Learned estimates of DFT results for real and hypothetical materials.

tetragonal Zr₂CuSc (P4/mmm)
functional: ML-r2SCAN
transport spin polarization Pt: -7 %

cubic CsI (Pm3̄m)
functional: ML-r2SCAN and r2SCAN+rVV10
ε_ionic: 3.16

monoclinic ZnN₂H₄Se (P2₁)
functional: ML-r2SCAN
non-SOC r2SCAN band gap: 3.26 eV

orthorhombic Cu₂TcO₄ (Ibam)
functional: ML-r2SCAN+U
estimated smallest valence-to-conduction band separation at the same k-point: 0.66 eV